* CaPtGa2Al (Imm2): ML-r²SCAN interband contribution to ε2 at 1.25 eV 26.3
* Sr3MgGa2Pd3 (P-1): ML-r²SCAN interband contribution to ε2 at 1.25 eV 24.3
* La12Mg2GaSi2Ni9 (I4/mmm, tetragonal): ML-r²SCAN interband contribution to ε2 at 1.25 eV 29.3
* Ca2RhPt3Si4 (P-4m2): ML-r²SCAN interband contribution to ε2 at 1.25 eV 32.8
* CeRh2B2C (I4/mmm): ML-r²SCAN interband contribution to ε2 at 1.25 eV 32.8
* Ta4AlC3 (P63/mmc): ML-r²SCAN interband contribution to ε2 at 1.25 eV 19.8
* ScZrIr4Ge2 (Amm2, orthorhombic): ML-r²SCAN interband contribution to ε2 at 1.25 eV 22.5
* Pa2AuZn2 (P-6m2, hexagonal): ML-r²SCAN interband contribution to ε2 at 1.25 eV 46.3
* CaSc2Fe5Cu (P2/c, monoclinic): ML-r²SCAN interband contribution to ε2 at 1.25 eV 30.5
* Ca2Pd5Cu5 (Pmmm, orthorhombic): ML-r²SCAN interband contribution to ε2 at 1.25 eV 29.5
* CoTe3Pd5Se (P21/c): ML-r²SCAN interband contribution to ε2 at 1.25 eV 33.1
* Al2ZnGa7 (P-4m2, tetragonal): ML-r²SCAN interband contribution to ε2 at 1.25 eV 65
* V6Zn4In3Mo2Pt9 (P21/m, monoclinic): ML-r²SCAN interband contribution to ε2 at 1.25 eV 37.0
* PdGa2Ni (P63/mmc, hexagonal): ML-r²SCAN interband contribution to ε2 at 1.25 eV 15.5
* Rb2YPd2AgIn3 (Amm2, orthorhombic): ML-r²SCAN interband contribution to ε2 at 1.25 eV 21.8
* Hf4MnNb4Co4Au2 (I4/mmm, tetragonal): ML-r²SCAN interband contribution to ε2 at 1.25 eV 29.4